# A fitted model's guesses (not first-principles results)

We ran ML-r2SCAN+rVV10 on Fm-3m Ag(110) on Fm-3m CaS(100) (remark: this method failed a lab check) and found that its work of separation is 0.80 J/m².
When P6/mmm YSi₂(112̄0) on R3̄m RbLaS₂(0001) is calculated with ML-r2SCAN+rVV10 (remark: this method failed a lab check), the work of separation is 0.22 J/m².
When Pnnm PtGe₂(010) on Fm3̄m ErAs(100) is calculated with ML-r2SCAN+rVV10 (remark: this method failed a lab check), the work of separation is 1.27 J/m².
We ran ML-r2SCAN+rVV10 on R3̄m Bi₃Se₄(0001) on R3̄c Al₂O₃(0001) (remark: this method failed a lab check) and found that its work of separation is 0.46 J/m².
We ran ML-r2SCAN+rVV10 on R-3c Zr3O(0001) on C2/m As2Te3(100) (remark: this method failed a lab check) and found that its work of separation is 3.01 J/m².
When P63/mmc PtSn(10-10) on C2/m HgCdO2(11-1) is calculated with ML-r2SCAN+rVV10 (remark: this method failed a lab check), the work of separation is 1.09 J/m².
We ran ML-r2SCAN+rVV10 on Ibam SiS₂(100) on P2/c ScTaO₄(110) (remark: this method failed a lab check) and found that its work of separation is 0.27 J/m².
We ran ML-r2SCAN+rVV10 on P6₃/mmc WS₂(0001) on P4/nmm Bi₂OS₂(001) (remark: this method failed a lab check) and found that its work of separation is 0.36 J/m².
When P4̄m2 CdZnTe₂(100) [zincblende (110)] on Cm AlGa₃N₄(010) [wurtzite (11-20)] is calculated with ML-r2SCAN+rVV10 (remark: this method failed a lab check), the work of separation is 0.63 J/m².
We ran ML-r2SCAN+rVV10 on P6₃/mmc WB₂(0001) on Cmcm VB(010) (remark: this method failed a lab check) and found that its work of separation is 6.30 J/m².
When Cc Cu2GeSe3(010) on I4/mmm Ca4Sb2O(001) is calculated with ML-r2SCAN+rVV10 (remark: this method failed a lab check), the work of separation is 0.65 J/m².
When P42/mnm MgF2(101) on Fm-3m Co(111), fit 2 is calculated with ML-r2SCAN+rVV10 (remark: this method failed a lab check), the work of separation is 0.94 J/m².
When Fd-3m Si(110) on P-3m1 CaI2(0001), fit 2 is calculated with ML-r2SCAN+rVV10 (remark: this method failed a lab check), the work of separation is 0.19 J/m².
When I-42d AgAlTe2(110) on Fm-3m CaO(100) is calculated with ML-r2SCAN+rVV10 (remark: this method failed a lab check), the work of separation is 0.55 J/m².
We ran ML-r2SCAN+rVV10 on P6₃/m PrBr₃(101̄1) on P4/nmm NdSF(001) (remark: this method failed a lab check) and found that its work of separation is 0.47 J/m².
When I4/mcm FeSn2(110) on I4mm BaSrTi2O6(110) [perovskite (100)] is calculated with ML-r2SCAN+rVV10 (remark: this method failed a lab check), the work of separation is 1.18 J/m².
When Pm3̄m ScAl₃(100) on I4/mmm BaO₂(110) is calculated with ML-r2SCAN+rVV10 (remark: this method failed a lab check), the work of separation is 3.95 J/m².
When Cmce BaB₂Se₆(001) on R3̄m As(0001) is calculated with ML-r2SCAN+rVV10 (remark: this method failed a lab check), the work of separation is 0.29 J/m².
We ran ML-r2SCAN+rVV10 on F-43m GaN(100) on I-42d CdSnAs2(110), fit 2 (remark: this method failed a lab check) and found that its work of separation is 2.31 J/m².
When P6̄2m SrP(101̄0) on R3m CsGeI₃(112̄0) is calculated with ML-r2SCAN+rVV10 (remark: this method failed a lab check), the work of separation is 0.80 J/m².
When Fm3̄m Li₂Te(110) on Cmc2₁ ZrGeTe₄(010) is calculated with ML-r2SCAN+rVV10 (remark: this method failed a lab check), the work of separation is 0.25 J/m².
We ran ML-r2SCAN+rVV10 on P6/mmm ZrB₂(101̄1) on P6₃/m Nb₃S₄(101̄0) (remark: this method failed a lab check) and found that its work of separation is 1.98 J/m².
We ran ML-r2SCAN+rVV10 on Fm-3m CaF2(110) on R-3m RbLaSe2(10-14) (remark: this method failed a lab check) and found that its work of separation is 0.60 J/m².
When Pm-3m YMg(111) on R-3m NaRhO2(0001) is calculated with ML-r2SCAN+rVV10 (remark: this method failed a lab check), the work of separation is 1.91 J/m².